Calculated results with some random noise added

monoclinic HfO2, Si in place of one Hf atom next to an O atom at an interstitial site by approximate HSE06 -> transition level above valence band (+2/+1) 1.16 eV
α-Al2O3 (R-3c), Ga on Al's site next to a vacancy of Al by approximate HSE06 (remark: Ga_Al–v_Al can rearrange into a lower defect; v_Al can rearrange into a lower defect) -> fixed-charge binding energy for Ga_Al(0) + v_Al(-1) → Ga_Al–v_Al(-1) 0.45 eV
4H-SiC, Si on C's site next to interstitial N by approximate HSE06 (remark: Si_C–N_i(+3) can rearrange into a lower defect; Si_C–N_i can rearrange into a lower defect) -> transition level for +3/+1 relative to the VBM 0.99 eV